Estimates for ideal, clean interfaces

formula, functional, remark, interfacial work of separation [J/m2]
Fm-3m LaTe(100) on I-42d ZnSnSb2(100), surrogate r²SCAN+rVV10, this method failed a lab check: work of separation, 0.79